Machine-learning estimates, not calculations

surrogate HSE06 predicts that the B_In-C_O complex in c-In2O3 (remark: shallow levels aren't counted) has a transition level for +6/+4 relative to the VBM of 1.44 eV.

surrogate HSE06 predicts that a nearest-neighbor pair of In at a Sn site and Cd at a Sn site in cassiterite (SnO2) (remark: shallow levels aren't counted) has a ε(-2/-3) − E_V of 1.89 eV.

ML-HSE06 gives the 1NN complex of a single Ta atom replacing Al with the Hf-on-Al substitution in zinc-blende AlAs (remark: shallow levels aren't counted) a thermodynamic charge transition level (+2/+1) from the valence band of 0.95 eV.

ML-predicted HSE06 predicts that a single F atom replacing O adjacent to an interstitial Cu atom in rock-salt MgO (remark: shallow levels aren't counted) has a transition level above valence band (+2/0) of 5.06 eV.

ML-estimated HSE06 gives the O_N-Y_Al complex in wurtzite AlN (remark: shallow levels aren't counted) a location of ε(+1/0) above the valence band edge of 4.93 eV.

ML-predicted HSE06 predicts that Cl occupying one Se site paired with Ti on the W sublattice at nearest-neighbour distance in bulk 2H-WSe2 (remark: shallow levels aren't counted) has a 0/-1 level relative to the VBM of 0.25 eV.

estimated HSE06 predicts that Se in place of one Si atom next to a Mn interstitial in Si-I (remark: shallow levels aren't counted) has a thermodynamic charge transition level (+1/0) from the valence band of 1.05 eV.

ML-predicted HSE06 gives Zn at a site normally held by B directly beside W occupying one B site in cubic BN (remark: shallow levels aren't counted) a transition level above valence band (+1/0) of 3.19 eV.

ML-estimated HSE06 gives a complex of aluminum at a lanthanum site and phosphorus in place of one oxygen atom in hexagonal La2O3 (remark: shallow levels aren't counted) a ε(+7/+5) referenced to the valence band edge of 1.42 eV.

estimated HSE06 gives a Ti_Mo substitution paired with Ti in place of one Mo atom in bulk 2H-MoS2 (remark: shallow levels aren't counted) a transition level above valence band (-2/-3) of 1.26 eV.

ML-estimated HSE06 gives In on Si's site next to Zn on Si's site in sinoite (Si2N2O) (remark: shallow levels aren't counted) a ε(-1/-2) referenced to the valence band edge of 1.92 eV.

ML-estimated HSE06 gives Na on Ge's site next to Sn on Ge's site in α-quartz GeO2 (P3121) (remark: shallow levels aren't counted) a transition level above valence band (-1/-2) of 3.08 eV.

ML-estimated HSE06 predicts that Hf at a Ga site paired with Te substituting for O in beta-Ga2O3 (C2/m) (remark: shallow levels aren't counted) has a E(+5/+3) − E_VBM of 0.62 eV.

ML-HSE06 gives the Ga_Zr substitutional defect as a nearest neighbour of one Ag atom in place of a host Zr atom in monoclinic ZrO2 (remark: shallow levels aren't counted) a -1/-2 level relative to the VBM of 1.26 eV.

surrogate HSE06 predicts that the Be_Al-N_O complex in alpha-Al2O3 (R-3c) (remark: shallow levels aren't counted) has a E(+3/+2) − E_VBM of 0.86 eV.

ML-HSE06 gives the 1NN complex of the V_Si defect with one Nb atom in place of a host Hf atom in HfSiO4 (I41/amd) (remark: shallow levels aren't counted) a ε(-4/-5) − E_V of 6.74 eV.

ML-HSE06 gives the Ca_Hf substitutional defect paired with one C atom in place of a host O atom at nearest-neighbour distance in polar orthorhombic HfO2 (remark: shallow levels aren't counted) a -3/-4 level, VBM-referenced of 3.8 eV.

ML-predicted HSE06 predicts that interstitial Cl next to interstitial N in diamond-cubic Ge (remark: shallow levels aren't counted) has a transition level above valence band (+2/0) of 0.03 eV.

estimated HSE06 gives a complex of zirconium replacing a gallium atom and an extra, interstitial gallium atom in wurtzite GaN (P63mc) (remark: shallow levels aren't counted) a transition level above valence band (+4/+2) of 1.52 eV.

ML-predicted HSE06 predicts that the Al_Si-Pd_C complex in 4H-SiC (remark: shallow levels aren't counted) has a -1/-2 thermodynamic level (from VBM) of 2.58 eV.

ML-HSE06 gives a complex of the V_Sc defect and Sn on the Sc sublattice at nearest-neighbour separation in cubic Sc2O3 (remark: shallow levels aren't counted) a +1/-2 ionization level above the VBM of 1.6 eV.

estimated HSE06 gives the 1NN complex of C occupying one Si site with the Nb-on-Si substitution in quartz (SiO2) (P3221) (remark: shallow levels aren't counted) a thermodynamic -1/-2 level above the valence band of 7.66 eV.

ML-predicted HSE06 predicts that the nearest-neighbour pair of Zn on the Y sublattice and one Li atom in place of a host Y atom in bixbyite Y2O3 (remark: shallow levels aren't counted) has a thermodynamic -1/-2 level above the valence band of 1.79 eV.

ML-estimated HSE06 gives the Au_Si-O_i pair in SiGe, ordered as zinc blende (the real alloy is random) (remark: shallow levels aren't counted) a ε(0/-1) above the valence band maximum of 0.36 eV.